# ML estimates for possibly hypothetical materials (not first-principles results)

Compound & Symmetry & System & Functional & Remark & Result \\
\hline
amorphous 58.3Nb$_{2}$O$_{5}$·26.9Al$_{2}$O$_{3}$·14.8TiO$_{2}$ & - & - & ML-r2SCAN meta-GGA & a learned potential made the glass & static relative permittivity ε$_{r}$ 17.7 \\
BiAlO3 & Pcca & (001) surface & an ML model of the study of adsorption in HSE06+D4 (starting from r²SCAN's structures) & - & E$_{ads}$(H) from HSE06+D4 0.53 eV \\
triclinic C$_{7}$H$_{8}$AuIN$_{2}$ & No. 2 & - & ML-r²SCAN+rVV10 & - & hole effective mass m$_{h}$* 2.77 m_0 \\
triclinic C$_{15}$H$_{15}$N$_{5}$O$_{2}$ & No. 2 & - & ML-GW (G0W0 from r²SCAN) & - & estimated band gap E$_{g}$ 4.64 eV \\
cubic CdS (cadmium sulfide) & No. 216 & Co at the Cd position & ML-r²SCAN with HSE06 band edges & further charges may be stable & ε(1+/0) − E$_{v}$ 0.30 eV \\
ML MoTe$_{2}$/Ni(110) & - & - & ML-r²SCAN+rVV10 with HSE06 band edges & this method failed a lab check & Schottky barrier Φ$_{n}$ 0.68 eV \\
orthorhombic CsGeI$_{3}$ (cesium germanium iodide) & No. 19 & (100) surface & ML-r²SCAN+rVV10 & - & ionization energy 5.70 eV \\
amorphous Ga96Ge4 oxide & - & - & ML-r²SCAN+rVV10 & a learned potential made the glass & energy of formation -1.99 eV/atom \\
orthorhombic CsNa$_{2}$BS$_{3}$ & No. 59 & - & ML-r²SCAN+rVV10 & - & conduction-band effective mass 1.59 m_0 \\
ScSe & P63/mmc & - & ML-r2SCAN meta-GGA & without LO-TO splitting & highest-frequency Γ mode without LO–TO splitting 270 cm-1 \\
monoclinic Rb$_{3}$Sc$_{6}$Sb$_{2}$AsTe$_{6}$ (001) surface & No. 8 & - & ML-r²SCAN+rVV10 & - & E$_{surf}$ 0.43 J/m2 \\
GaAl2As3 & Cc & interstitial As & ML-HSE06 hybrid DFT & further charges may be stable & ε(1+/0) − E$_{v}$ 0.75 eV \\
WIr/InAlAs$_{2}$(110) Schottky contact & - & - & ML-r2SCAN meta-GGA & - & interfacial energy per unit area (γ$_{int}$) 1.23 J/m2 \\
Mg2As2O7 & P-43m & - & ML-r2SCAN meta-GGA & - & hole effective mass m$_{h}$* 4.0 m_0 \\
monoclinic Cr$_{2}$Hg$_{6}$TeSe$_{8}$ & No. 7 & - & ML-r2SCAN meta-GGA & - & E$_{form}$ -0.32 eV/atom \\
cubic YBi$_{3}$O$_{6}$ & No. 229 & vacancy on the O sublattice & ML-HSE06 hybrid DFT & further charges may be stable & ε(1+/0) − E$_{v}$ 2.40 eV \\